# Values estimated by a neural network (not calculations)

With ML-r2SCAN meta-GGA, we obtain for the (110) surface of Na3PO4 (I-43m) (from the bulk band edges) an IP of 4.60 eV.